Estimated by a model fitted to DFT

P6₃/mmc PtSn(10-11)/P6/mmm titanium diboride (10-12)
functional: ML-predicted r2SCAN+rVV10
separation work: 3.35 J/m²

Fm-3m dysprosium dihydride (111)/C2/m Hf₂Te(001)
functional: ML-predicted r2SCAN+rVV10
separation work: 1.27 J/m²

Fm-3m terbium monotelluride (100)/P6₃/mcm Y₅Si₃(10-10)
functional: ML-predicted r2SCAN+rVV10
separation work: 1.44 J/m²

R-3m PtTe(0001) on Pnnm Bi2O2S(021)
functional: ML-predicted r2SCAN+rVV10
remark: this method failed a lab check: work of separation
separation work: 0.39 J/m²

Pmmn Cu₃Sn(100)/I4₁md tantalum phosphide (001)
functional: ML-predicted r2SCAN+rVV10
separation work: 3.72 J/m²

I41/amd Sn(100) on P63mc InN(11-20)
functional: ML-predicted r2SCAN+rVV10
remark: this method failed a lab check: work of separation
separation work: 1.58 J/m²

P63/mmc Tc(10-10) on P21212 Pd7Se4(010)
functional: ML-predicted r2SCAN+rVV10
separation work: 3.46 J/m²

P-6m2 molybdenum phosphide (0001)/Fm-3m titanium nitride (100)
functional: ML-predicted r2SCAN+rVV10
separation work: 3.17 J/m²

Fm-3m LiH(100) on P63/mmc CuScO2(11-20)
functional: ML-predicted r2SCAN+rVV10
separation work: 0.86 J/m²

P6/mmm yttrium disilicide (11-20)/P4/mbm yttrium tetraboride (100)
functional: ML-predicted r2SCAN+rVV10
separation work: 2.93 J/m²

P-3m1 HfS2(0001) on Pa-3 ZnSe2(100)
functional: ML-predicted r2SCAN+rVV10
separation work: 0.27 J/m²

P6₃/mcm Hf₅Si₃(10-10)/Fd-3m YIr₂(110)
functional: ML-predicted r2SCAN+rVV10
separation work: 6.09 J/m²